Approximate values: calculated results with some random noise added.

The segregation energy E_seg from the bulk obtained with approximate HSE06 + spin-orbit coupling for an amorphous Ti0.33(Si,Ge)0.67 contact on Si0.5Ge0.5 (sample 2) with Sn in place of the plane-1 Si atom at site 2 (adjacent to 1 Ti, 2 Ge and 2 Si) is about -0.1 eV.
The approximate r2SCAN meta-GGA monovacancy formation energy for vacancy-assisted diffusion of substitutional vanadium on Ta sites in bcc Ta is about 3.0 eV.
Note on Pnma CaMnO3(010) on R-3c NdAlO3(01-12): ideal work of separation with approximate r2SCAN+rVV10 is 2.3 J/m².
The migration energy (Em) for three-dimensional transport obtained with approximate r2SCAN meta-GGA for Pd migration by the vacancy mechanism in TiN (Fm-3m, rock-salt, on Ti's site, paired with a vacancy of Ti) is about 3.00 eV.
In approximate r2SCAN meta-GGA, the W_sep (unrelaxed) associated with a crystalline Ti gate on Al2O3, with 2 O/nm² at the interface (remark: a learned potential made the glass) is 3.9 J/m².
Checked the approximate r2SCAN meta-GGA free energy of grain boundary segregation for Y in Mo at 550 K and got -1.20 eV.
[approximate r2SCAN+rVV10 with HSE06 band edges] The electron barrier height for Nb(110)/cubic perovskite-type KMgF3(110) is about 2.96 eV.
The approximate HSE06 hybrid DFT value of the binding energy Eb for (Ca_{Y}-N_{O}) (q = +3) formed from Ca_{Y} (q = -1) + N_{O} (q = +4) (positive if bound) for the Ca_{Y}-N_{O} associate in cubic O3Y2 is 1.68 eV.
We consider the Ta_{Sn}-Zn_{Sn} associate in rutile O2Sn, for which the approximate r2SCAN meta-GGA binding energy Eb for (Ta_{Sn}-Zn_{Sn}) (q = -1) formed from Ta_{Sn} (q = +1) + Zn_{Sn} (q = -2) (positive if bound) is 1.32 eV.
